# Neural-network predictions for possibly hypothetical materials (not simulated directly)

ML-r2SCAN run on Ru2Mg3 (P4/mbm, tetragonal) finished: shear modulus μ = 46.2 GPa
ML-r2SCAN run on Ba3AsO2N2F (C2/c, monoclinic) finished: shear modulus μ = 30.0 GPa
ML-r2SCAN run on Li3PSn2O8 (P4_32_12, tetragonal) finished: shear modulus μ = 61 GPa
ML-r2SCAN run on Tm3Pd3Ga8 (Immm) finished: shear modulus μ = 58 GPa